Surrogate-model predictions

Within ML-predicted HSE06, the H_i defect as a nearest neighbour of the Be interstitial in alpha-GaN (remark: shallow levels aren't counted) is found to have a +3/+1 transition level relative to the CBM (downward) of 1.76 eV.
Within ML-HSE06, the Co_i defect paired with Sc on the Hf sublattice at nearest-neighbour distance in polar orthorhombic HfO2 (remark: shallow levels aren't counted) is found to have a 0/-1 level relative to the VBM of 4.56 eV.
Within surrogate HSE06, the +1 state of F_int in 3C-SiC is found to have a migration barrier of 2.7 eV.
Within surrogate r2SCAN, mobile interstitial N, q = -1 in α-Al2O3 is found to have a migration barrier of 1.8 eV.
Within ML-estimated HSE06, the Cd-on-Zr substitution adjacent to F substituting for O in monoclinic ZrO2 (remark: shallow levels aren't counted) is found to have a 0/-1 charge-state transition energy above the VBM of 0.95 eV.
C substituting for B and one F atom in place of a host N atom side by side in hexagonal BN was studied in surrogate HSE06 (remark: shallow levels aren't counted), where its ε(+2/+1) − E_V equals 0.92 eV.